ML-r²SCAN predicts that a Cu5Co2(40-1) slab (C2/c) has a ΔE_ads(OH) at the r²SCAN level of -0.44 eV.

ML-r²SCAN+rVV10 predicts that amorphous Zn65Cu25Si10 oxide (remark: a learned potential made the glass) has a mass density of 5.15 g/cm3.

ML-r²SCAN+rVV10, averaged at 300 K predicts that Sn2Sr3O7 (I4/mmm) has an average hole effective mass of 2.41 m_0.

ML-HSE06 + SOC predicts that the junction between AlAs1−xPx (x = 0.25) and Al0.6875Ga0.3125As0.125P0.875, strained to In0.0625Al0.9375P (001) (remark: this method failed a lab check) has a ΔE_c (Al0.6875Ga0.3125As0.125P0.875 relative to AlAs0.75P0.25) of 0.09 eV.

ML-r²SCAN+rVV10 gives TiO2-ZrO2-Al2O3-HfO2 glass (27.2 mol% ZrO2, 13 mol% HfO2 and 8.7 mol% Al2O3, balance TiO2) (remark: a learned potential made the glass) a mass density of 5.02 g/cm3.

ML-r²SCAN gives Rb2U2O7 (C2/m) (remark: without LO-TO splitting) a maximum zone-center phonon frequency (no LO-TO splitting) of 813 cm⁻¹.

ML-HSE predicts that BaSr6O(AsO4)4 (R-3m) has a predicted bandgap energy of 4.77 eV.

ML-r²SCAN predicts that a Zn2SeS(116) slab (I-42d) has an E_vac − E_VBM of 6.09 eV.

ML-r²SCAN gives Cu2ZnPd3 (P4/mmm) a plasma energy of 6.01 eV.

ML-HSE06 + SOC gives the junction between InxAl1−xSb (x = 0.125) and GaSb, strained to AlAs (001) (remark: this method failed a lab check) a ΔE_c (GaSb relative to In0.125Al0.875Sb) of 0.29 eV.

ML-r²SCAN+rVV10 gives P-3m1 CaMg2Sb2(0001) on P6/mmm YB2(10-11) (remark: this method failed a lab check) an ideal work of separation (W_sep) of 1.40 J/m2.

ML-r²SCAN predicts that Cs9Hg5TlTe5 (I-4) has a predicted bandgap energy of 1.62 eV.

ML-r²SCAN predicts that Co2Ga (Cmcm) has an E_f of -0.09 eV atom⁻¹.

ML-r²SCAN gives AlInSr3O6 (P21/c) (temp. 300 K) a lattice thermal conductivity without isotope scattering of 3.8 W/m-K.

ML-r²SCAN+D3 predicts that amorphous Si13S87 (remark: a learned potential made the glass) has a formation energy of -0.21 eV atom⁻¹.

ML-r²SCAN+rVV10 with HSE06 band edges predicts that Sn(100) bonded to GaN(11−20) has an n-type barrier height of 1.03 eV.